Approximate values: calculated results with some random noise added.

At the approximate r²SCAN+rVV10 with HSE06 band edges level, the conduction band offset E$_{c}$(MoSe$_{2}$) − E$_{c}$(MoSi$_{2}$N$_{4}$) for the 2D heterostructure MoSe$_{2}$/MoSi$_{2}$N$_{4}$ is -0.23 eV.
Based on approximate r²SCAN+rVV10 with HSE06 band edges, the conduction band offset E$_{c}$(Bi$_{2}$Te$_{2}$S) − E$_{c}$(PdS$_{2}$) for the 2D heterostructure Bi$_{2}$Te$_{2}$S/PdS$_{2}$ is estimated at -0.7 eV.
With the approximate r²SCAN+rVV10 with HSE06 band edges functional, the conduction band offset E$_{c}$(BN) − E$_{c}$(GeI$_{2}$) for BN on GeI2 works out to 3.08 eV.
Modelling the 2D heterostructure SnSe$_{2}$/antimonene (remark: unreliable, as it has next to no gap) with approximate r²SCAN+rVV10 with HSE06 band edges, one finds that the conduction band offset E$_{c}$(SnSe$_{2}$) − E$_{c}$(antimonene) is -0.84 eV.
Note on LaOBr on BiITe: conduction band offset E$_{c}$(LaOBr) − E$_{c}$(BiITe) with approximate r²SCAN+rVV10 with HSE06 band edges is 2.28 eV.
Note that the approximate r²SCAN+rVV10 with HSE06 band edges conduction band offset E$_{c}$(BiOCl) − E$_{c}$(WSTe) for the 2D heterostructure BiOCl/WSTe (remark: unreliable, as it has next to no gap) is about -1.18 eV.
The predicted conduction band offset E$_{c}$(HgI$_{2}$) − E$_{c}$(SnS) for the 2D heterostructure HgI$_{2}$/SnS, using approximate r²SCAN+rVV10 with HSE06 band edges, is about -0.9 eV.
The conduction band offset E$_{c}$(PbO) − E$_{c}$(YOBr) obtained with approximate r²SCAN+rVV10 with HSE06 band edges for PbO on YOBr is 0.36 eV.
For the conduction band offset E$_{c}$(Bi$_{2}$Se$_{3}$) − E$_{c}$(antimonene) of the 2D heterostructure Bi$_{2}$Se$_{3}$/antimonene (remark: unreliable, as it has next to no gap), approximate r²SCAN+rVV10 with HSE06 band edges yields -1.6 eV.
We consider the 2D heterostructure PtSe$_{2}$/ZrNI, for which the approximate r²SCAN+rVV10 with HSE06 band edges conduction band offset E$_{c}$(PtSe$_{2}$) − E$_{c}$(ZrNI) is 0.2 eV.
At the approximate r²SCAN+rVV10 with HSE06 band edges level, the conduction band offset E$_{c}$(PtSTe) − E$_{c}$(PbI$_{2}$) for the 2D heterostructure PtSTe/PbI$_{2}$ is 1.3 eV.
The conduction band offset E$_{c}$(HfNI) − E$_{c}$(PtSTe) for the 2D heterostructure HfNI/PtSTe, according to approximate r²SCAN+rVV10 with HSE06 band edges, is 0.36 eV.
